Estimates, from a fitted model

Property summary for CsMgF3: ML-estimated shear modulus, 29.0 gigapascals. Property summary for Ba3Sc2Zn2S2O5: ML-estimated fundamental band gap, 4.01 eV. Property summary for Rb2CrH8Cl5O4: ML-estimated Debye temperature θ_D, 214 K. Property summary for LuFeGeO5: ML-estimated polycrystalline bulk modulus, 166 GPa.